Surrogate-model predictions

## rutile TiO2, interstitial Cl next to interstitial Ni
ML-HSE06 results
remark: shallow levels aren't counted
transition level for +3/+2 relative to the VBM: 1.77 eV

## α-quartz SiO2, complex of substitutional Fe on the Si sublattice and a K atom at an interstitial site
estimated HSE06 results
remark: shallow levels aren't counted
0/-2 ionization level above the VBM: 7.2 eV

## MgO (Fm-3m), La on the Mg sublattice immediately neighbouring the N_O substitutional defect
estimated HSE06 results
remark: shallow levels aren't counted
ε(+2/+1) referenced to the valence band edge: 0.62 eV

## diamond cubic Si, Co on Si's site next to interstitial Cu
estimated HSE06 results
remark: shallow levels aren't counted
ε(+1/0) − E_V: 0.36 eV

## ferroelectric orthorhombic HfO2, Hf vacancy directly beside Be at a site normally held by Hf
surrogate HSE06 results
remark: shallow levels aren't counted
-2/-4 thermodynamic level (from VBM): 2.16 eV

## h-BN (P63/mmc), nearest-neighbor pair of a W_B substitution and an Ag_B substitution
ML-predicted HSE06 results
remark: shallow levels aren't counted
+2/+1 charge-state transition energy above the VBM: 1.23 eV

## zinc-blende ZnSe, vacant Se site directly beside the Na_i defect
ML-estimated HSE06 results
remark: shallow levels aren't counted
ε(+3/+1) referenced to the valence band edge: 0.85 eV

## 2H-WS2, O_i defect next to the Co interstitial
ML-HSE06 results
remark: shallow levels aren't counted
+1/-1 thermodynamic level (from VBM): 0.71 eV

## wurtzite AlN (P63mc), Ga_N-Mg_Al complex
surrogate HSE06 results
remark: shallow levels aren't counted
-1/-2 ionization level above the VBM: 4.25 eV

## 4H-SiC (P63mc), Ag_C-P_Si pair
ML-predicted HSE06 results
remark: shallow levels aren't counted
thermodynamic charge transition level (+1/0) from the valence band: 0.94 eV

## α-SnO, W on the Sn site beside substitutional Hf on the Sn sublattice
ML-predicted HSE06 results
remark: shallow levels aren't counted
ε(+2/+1) above the valence band maximum: 0.46 eV

## monoclinic zirconium dioxide, defect pair of the vanadium interstitial and Ga on the O site
ML-predicted hybrid DFT (HSE06) results
remark: shallow levels aren't counted
trap level Et − Ev (+/2+): 2.86 eV

## rutile SnO2 (P42/mnm), complex of a single F interstitial and the Be interstitial at nearest-neighbour separation
estimated HSE06 results
remark: shallow levels aren't counted
ε(+2/+1) above the valence band maximum: 0.03 eV

## β-Si3N4, Ca on Si's site next to interstitial O
estimated HSE06 results
remark: shallow levels aren't counted
transition level above valence band (+1/0): 0.47 eV

## C-type Y2O3, interstitial potassium beside hafnium on the yttrium site
ML-predicted HSE06 results
remark: shallow levels aren't counted
transition level above valence band (+2/+1): 4.88 eV

## zinc-blende InP, Cd_In-Mn_In complex
ML-predicted HSE06 results
remark: shallow levels aren't counted
-1/-2 ionization level above the VBM: 0.83 eV